Surrogate-model predictions

- Bi2Ir2O7(111) [Fd-3m]/Bi3Se4(0001) [R-3m] interface: surrogate r²SCAN+rVV10 work of separation 1.25 J/m²
- Bi4Se3(0001) [R-3m]/Ti2AlN(0001) [P63/mmc] interface: surrogate r²SCAN+rVV10 work of separation 3.3 J/m²
- CuSe2(101) [Pnnm]/LiH(100) [Fm-3m] interface: surrogate r²SCAN+rVV10 (remark: this method failed a lab check: work of separation) work of separation 0.51 J/m²
- P63mc CdS(0001)A on Fm-3m Rb2O(111): surrogate r²SCAN+rVV10 work of separation 0.47 J/m²
- SnO2(110) [P42/mnm]/Rb2PtCl6(110) [Fm-3m] interface: surrogate r²SCAN+rVV10 work of separation 0.4 J/m²
- TiRu(110) [Pm-3m]/Sb(0001) [R-3m] interface: surrogate r²SCAN+rVV10 work of separation 2.2 J/m²
- ZrO2(111) [Fm-3m]/InAs(100) [F-43m] interface: surrogate r²SCAN+rVV10 work of separation 0.57 J/m²
- RhTe(10-10) [P63/mmc]/Zr5Si3(10-10) [P63/mcm] interface: surrogate r²SCAN+rVV10 work of separation 2.75 J/m²
- Li(110) on FeB-structured TiSi(001): surrogate r²SCAN+rVV10 (remark: this method has passed no lab check, and failed one on pairs that react) work of separation 1.88 J/m²
- VB(010) [Cmcm]/W5Si3(100) [I4/mcm] interface: surrogate r²SCAN+rVV10 work of separation 3.62 J/m²
- Ca4Sb2O(001) [I4/mmm]/GaSe(0001) [P-6m2] interface: surrogate r²SCAN+rVV10 work of separation 0.31 J/m²
- Pnma IrGe(001) on P-4m2 AlInP2(001) [zincblende (100)]: surrogate r²SCAN+rVV10 (remark: this method failed a lab check: work of separation) work of separation 1.86 J/m²
- Rh2P(111) [Fm-3m]/CuS(0001) [P63/mmc] interface: surrogate r²SCAN+rVV10 work of separation 2.18 J/m²
- Zr5Te6(10-10) [P-3m1]/Lu(0001) [P63/mmc] interface: surrogate r²SCAN+rVV10 work of separation 1.96 J/m²
- Fm-3m Pb(110) on Pna21 MgSiN2(010): surrogate r²SCAN+rVV10 (remark: this method failed a lab check: work of separation) work of separation 0.78 J/m²
- HfTe5(010) [Cmcm]/Ta3B2(100) [P4/mbm] interface: surrogate r²SCAN+rVV10 work of separation 1.59 J/m²
- Mg(0001) on fluorite-structured ThO2(110): surrogate r²SCAN+rVV10 (remark: this method failed a lab check: a work of adhesion's change between two substrates) work of separation 0.82 J/m²
- PdCoO2(0001) [R-3m]/ZrIr3(100) [Pm-3m] interface: surrogate r²SCAN+rVV10 work of separation 5.43 J/m²
- FeAs2(001) [Pnnm]/MgI2(01-11) [P-3m1] interface: surrogate r²SCAN+rVV10 work of separation 0.6 J/m²
- Pnma HfSi(001) on Pmn21 Ag3PSe4(110): surrogate r²SCAN+rVV10 (remark: this method failed a lab check: work of separation) work of separation 1.5 J/m²
- LaOCl(001) [P4/nmm]/TlErS2(0001) [R-3m] interface: surrogate r²SCAN+rVV10 work of separation 0.18 J/m²
- C2/m SrBi2O4(100) on P2/c ScTaO4(110): surrogate r²SCAN+rVV10 work of separation 0.48 J/m²
- Sc5Si3(10-10) [P63/mcm]/MoP(0001) [P-6m2] interface: surrogate r²SCAN+rVV10 work of separation 4.38 J/m²
- Sn(101) [I41/amd]/CoSn2(110) [I4/mcm] interface: surrogate r²SCAN+rVV10 work of separation 1.6 J/m²
- Pm-3m YB6(110) on Pa-3 PdAs2(100): surrogate r²SCAN+rVV10 work of separation 1.9 J/m²
- VNi3(101) [I4/mmm]/Ga(111) [Cmce] interface: surrogate r²SCAN+rVV10 work of separation 4.05 J/m²
- Dy(10-10) [P63/mmc]/WC(10-11) [P-6m2] interface: surrogate r²SCAN+rVV10 work of separation 3.6 J/m²
- YTaO4(001) [P2/c]/KCuO2(010) [Cmcm] interface: surrogate r²SCAN+rVV10 work of separation 0.24 J/m²
- Nb6C5(11-1) [C2/m]/Mo2C(101) [Pbcn] interface: surrogate r²SCAN+rVV10 work of separation 4.18 J/m²
- ZrB12(100) [Fm-3m]/ZnP2(001) [P43212] interface: surrogate r²SCAN+rVV10 (remark: this method failed a lab check: work of separation) work of separation 2.32 J/m²
- CaMg2Bi2(10-11) [P-3m1]/BaSiN2(010) [Cmce] interface: surrogate r²SCAN+rVV10 work of separation 0.57 J/m²
- TaAs2(20-1) [C2/m]/Ni2Si(101) [Pnma] interface: surrogate r²SCAN+rVV10 work of separation 2.55 J/m²